1. amorphous Si68Y24Zr8 oxynitride with 30% N: ML-r²SCAN+rVV10 (remark: a learned potential made the glass) Young's modulus 117 GPa
2. non-crystalline silicon titanium oxide (Si₀.₆₁Ti₀.₃₉O₂): ML-r²SCAN+rVV10 (remark: a learned potential made the glass) Young's modulus 67 GPa
3. non-crystalline zinc indium gallium phosphorus oxide (In/(Zn+In+Ga+P) = 0.27, Ga/(Zn+In+Ga+P) = 0.26, P/(Zn+In+Ga+P) = 0.19): ML-r²SCAN+rVV10 (remark: a learned potential made the glass) Young's modulus 88 GPa
4. amorphous Co87Hf9B4: ML-DFT (r2SCAN) (remark: a learned potential made the glass; the modulus is about 15% above a fully relaxed glass's) Young's modulus 153 GPa
5. amorphous Nb57La38Zn5 oxide: ML-r²SCAN+rVV10 (remark: a learned potential made the glass) Young's modulus 76 GPa
6. amorphous Hf63Al20Mo17 oxide: ML-r²SCAN+rVV10 (remark: a learned potential made the glass) Young's modulus 128 GPa
7. non-crystalline indium tin silicon hafnium oxide (Sn/(In+Sn+Si+Hf) = 0.3, Si/(In+Sn+Si+Hf) = 0.23, Hf/(In+Sn+Si+Hf) = 0.14): ML-r²SCAN+rVV10 (remark: a learned potential made the glass) Young's modulus 107 GPa
8. amorphous Si84La11Al5 oxide: ML-r²SCAN+rVV10 (remark: a learned potential made the glass) Young's modulus 66 GPa
9. non-crystalline hafnium magnesium oxide (Mg/(Hf+Mg) = 0.24): ML-r²SCAN+rVV10 (remark: a learned potential made the glass) Young's modulus 147 GPa
10. amorphous La38Sc37Hf25 oxynitride with 29% N: ML-r²SCAN+rVV10 (remark: a learned potential made the glass) Young's modulus 109 GPa
11. non-crystalline Ge–As–Te–S (17 at.% Ge, 4 at.% As, 31 at.% Te and 48 at.% S): ML-r²SCAN+rVV10 (remark: a learned potential made the glass) Young's modulus 16.2 GPa
12. non-crystalline AlHfON (35 at.% Al, 5.7 at.% Hf, 49.8 at.% O and 9.5 at.% N): ML-r²SCAN+rVV10 (remark: a learned potential made the glass) Young's modulus 170 GPa